All values below are estimates from a machine-learned model of what the named method would give, not calculations or measurements. Some random noise has been added.

Evaluating the overall binding energy for a vacancy with three Ga and one Bi on neighbouring lattice sites in Ge (Fd-3m) (remark: all defects neutral) with ML-predicted HSE06 gives 3.2 eV.
If ML-predicted HSE06 is used for a dopant-vacancy complex of composition SAs3V in silicon, the resulting full dissociation energy (cost of separating the cluster into a vacancy and individual dopants, all neutral) is about 8.3 eV.
Here the binding energy (separated minus paired, all defects neutral) for SiGe, ordered as zinc blende (the real alloy is random) containing interstitial W and one O atom in an interstitial position as nearest neighbours is given by ML-predicted HSE06 as 0.1 eV.
System: a single Mg2C2V defect in Ge; functional: ML-predicted HSE06; overall cluster binding energy (all species neutral, positive when more stable than the fully separated parts): 1.8 eV.
The value we adopt for the ML-predicted HSE06 complex binding energy (sum of the two neutral formation energies minus that of the neutral pair) of a defect pair in silicon with a single F atom replacing Si next to the Y_Si substitutional defect is 3.9 eV.
We consider a single Mn atom replacing Ge immediately neighbouring Cu substituting for Ge in SiGe, ordered as zinc blende (the real alloy is random) (remark: all defects neutral), for which the ML-predicted HSE06 defect-pair binding energy is 0.2 eV.
ML-predicted HSE06 capture energy (drop in energy on adding one neutral interstitial to the neutral cluster) for an extra N atom between lattice sites trapped by a single BV defect in germanium: 3.20 eV.
ML-predicted HSE06 predicts the stepwise interstitial binding energy for silicon containing an interstitial Ta atom attached to the dopant-decorated vacancy BV (remark: all defects neutral) to be 4.5 eV.
For Ru at a site normally held by Ge as a nearest neighbour of the Mo-on-Ge substitution in Ge (Fd-3m), the defect-pair binding energy (all species neutral, positive for attraction) expected from ML-predicted HSE06 is 1.1 eV.
For substitutional Pd adjacent to Na at an interstitial site in germanium, ML-predicted HSE06 gives the neutral-state binding energy as 1.6 eV.
ML-predicted HSE06 predicts the neutral complex binding energy for vanadium substituting for Si paired with an interstitial Ag atom at nearest-neighbour distance in SiGe to be 2.0 eV.
With the ML-predicted HSE06 functional, the interstitial binding energy (relative to the existing neutral cluster and a distant neutral interstitial, positive if bound) for a vacancy with four As on neighbouring lattice sites in Si after capturing an extra Sc atom between lattice sites works out to about 2.5 eV.
The table lists the ML-predicted HSE06 overall binding energy for the Sb3V complex in silicon (remark: all defects neutral) as 4.4 eV.
The binding energy (energy released when two neutral defects form a neutral pair) that ML-predicted HSE06 assigns to the P-on-Si substitution paired with an interstitial Na atom at nearest-neighbour distance in SiGe, ordered as zinc blende (the real alloy is random) is 0.7 eV.
Applied to the vacancy-centred B2V cluster in Ge with a single N interstitial attached (remark: all defects neutral), ML-predicted HSE06 gives the stepwise interstitial binding energy as 3.7 eV.
Within ML-predicted HSE06, the interstitial detachment energy (cost of moving the added interstitial far from the cluster, all species neutral) for a vacancy decorated with four In on adjacent substitutional sites in Si with an interstitial Ti atom attached comes to about 0.7 eV.
In the ML-predicted HSE06 description of the first-neighbour pair formed by a substitutional Co atom and S at a site normally held by Si in silicon, the pair dissociation energy (energy needed to split the neutral pair into isolated neutral defects) is about 2.2 eV.
For the interstitial detachment energy (cost of moving the added interstitial far from the cluster, all species neutral) for an interstitial Ag atom bound to a cluster of three Ga substituted next to a vacancy in germanium, the ML-predicted HSE06 value is 3.6 eV.
